# Learned estimates of DFT results for real and hypothetical materials

Calculations on the (1 1 1) surface of Ag2HfIn intermetallic (Fm-3m) with an ML model of the study of adsorption in HSE06+D4 (starting from r2SCAN's structures) yield a HSE06-D4 adsorption energy of CO of -1.9 eV.
With ML-r2SCAN+rVV10, we obtain for YScO3(100) with a BP(111)B overlayer (remark: this method failed a lab check) an interface separation energy of 1.9 J m⁻².
With ML-DFT-r2SCAN, we obtain for barium silver mercury fluoride (BaAgHgF6) (P21) a formation energy of -2.3 eV per atom.
Calculations on the (01-12) surface of ZrTi7As8Pd8 (R-3m) with ML-DFT-r2SCAN yield a surface energy γ of 1.2 J m⁻².
With ML-r2SCAN with hybrid band edges, we obtain for amorphous Ca2Lu2O5 on 4H-SiC (remark: a learned potential made the glass; this method failed a lab check) a conduction band offset (barrier for electrons) of -0.4 eV.
Calculations on cesium lanthanum hafnium sulfide (CsLaHf2S6) (C2/m) with ML-DFT-HSE06 yield a predicted energy gap of 2.8 eV.
Calculations on amorphous Ta76Sn24 oxide with ML-DFT-r2SCAN (remark: a learned potential made the glass) yield an ε(0) of 17.
With ML-r2SCAN+U, we obtain for a neutral Li vacancy in Sr6Li30Mn3Ru2O30 (Pc) (Li-rich regime) an energy of formation of 1.8 eV.
With ML-DFT-HSE06, we obtain for the (1 2 0) surface of magnesium beryllium gallium telluride (Mg3BeGa8Te16) (P-4) (from the bulk band edges) an ionization energy of 5.9 eV.
With ML-DFT-r2SCAN, we obtain for RaTa2O6 (P-31m) (remark: without LO-TO splitting) an ω_max(Γ) of 759 cm-1.
Calculations on Fm-3m Ir(100) on P63/m Ba4Ta2O9(0001) with ML-r2SCAN+rVV10 with HSE06 band edges (remark: this method failed a lab check) yield an Ec − EF at the interface of 4.7 eV.
With ML-DFT-r2SCAN, we obtain for the (0 1 0) surface of vanadium tantalum silicide (VTa2Si6) (C222) a surface energy γ of 2.3 J m⁻².